# Values estimated by a neural network for possibly hypothetical materials (not calculations)

Task: estimate the ML-HSE06 result for monoclinic Cr2Na2PuS6 (C2/m).
Answer: predicted band gap 1.92 eV

Q: What does ML-DD-r2SCANH with spin-orbit coupling give for triclinic Hg15O32Si8Sn (P1)?
A: The predicted band gap is 2.90 eV.

Q: What does ML-DD-RSH-CAM with spin-orbit coupling give for monoclinic CaMg3O5Ra (C2/m)?
A: The predicted band gap is 6.38 eV.

Task: estimate the ML-HSE06 result for orthorhombic AgCl4CsRb2 (Fddd).
Answer: predicted band gap 4.60 eV

Q: What does ML-HSE06 give for tetragonal Fe6Ga39La7Mn2 (P4_2/nmc)?
A: The predicted band gap is 0.00 eV.

Task: estimate the ML-HSE06 result for tetragonal Mn2O9Ta2Zn2 (P4mm).
Answer: predicted band gap 3.01 eV

Task: estimate the ML-HSE06+D3 result for hexagonal BaClHO (P6_3mc).
Answer: predicted band gap 6.43 eV

Task: estimate the ML-HSE06 result for monoclinic MnBr2·2H2O (C2/m).
Answer: predicted band gap 4.88 eV

Task: estimate the ML-HSE06 result for rhombohedral HoNa4Te8Y3 (R-3m) (remark: 4f levels left out).
Answer: predicted band gap 1.81 eV

Q: What does ML-HSE06 give for triclinic C16H13BrO2S (P-1)?
A: The predicted band gap is 3.77 eV.

Q: What does ML-HSE06 give for monoclinic BLa7N22Zn7 (P2_1/c)?
A: The predicted band gap is 2.16 eV.

Task: estimate the ML-DD-RSH-CAM with spin-orbit coupling result for tetragonal F6OPb4 (P4_2/nmc).
Answer: predicted band gap 5.84 eV

Q: What does ML-HSE06 give for monoclinic Re6SSe3Te9 (C2/m)?
A: The predicted band gap is 0.91 eV.

Task: estimate the ML-HSE06 result for monoclinic AgBaErSe3 (P2_1) (remark: 4f levels left out).
Answer: predicted band gap 2.05 eV

Task: estimate the ML-HSE06 result for orthorhombic CdCs2GeSe4 (Pca2_1).
Answer: predicted band gap 2.77 eV

Q: What does ML-DD-RSH-CAM give for monoclinic Al7F17S2 (C2)?
A: The predicted band gap is 8.38 eV.

Task: estimate the ML-HSE06 result for monoclinic Br5Te2Zr (C2/m).
Answer: predicted band gap 1.49 eV

Q: What does ML-HSE06 with spin-orbit coupling give for triclinic AsCdFeSnTe3 (P-1)?
A: The predicted band gap is 0.75 eV.

Q: What does ML-HSE06 give for cubic BiCHf3 (Pm-3m)?
A: The predicted band gap is 0.00 eV.

Q: What does ML-HSE06 give for OsCr2Pd2 (P-3m1)?
A: The predicted band gap is 0.00 eV.

Task: estimate the ML-HSE06 result for trigonal BaGdGeScTe2 (P3m1).
Answer: predicted band gap 0.00 eV

Task: estimate the ML-HSE06 result for triclinic Br6Tl2Y (P-1).
Answer: predicted band gap 1.84 eV

Q: What does ML-HSE06 give for triclinic O24Si5ThZn12 (P1)?
A: The predicted band gap is 4.33 eV.

Task: estimate the ML-HSE06 result for orthorhombic CsGaSn2Te4 (Pnma).
Answer: predicted band gap 1.34 eV